Machine-learning estimates, not calculations

We ran surrogate HSE06 on F incorporated on the O sublattice paired with the vanadium interstitial in ZnO (remark: shallow levels aren't counted) and found that its (0/2+) transition level above the valence band is 2.43 eV.

When a boron atom occupying a silicon site paired with scandium replacing a silicon atom in diamond cubic Si in Fd-3m is calculated with ML-estimated HSE06, the binding energy (positive if they attract) (B_Si(-1) + Sc_Si(-1) → B_Si–Sc_Si(-2)) is -0.14 eV.

When diffusing Ta interstitials, q = +5 in wurtzite BeO is calculated with ML-r2SCAN, the long-range migration barrier is 3.15 eV.

We ran estimated HSE06 on the Ca_Al-Mo_Al pair in wurtzite AlN (remark: shallow levels aren't counted) and found that its thermodynamic +2/+1 level above the valence band is 1.51 eV.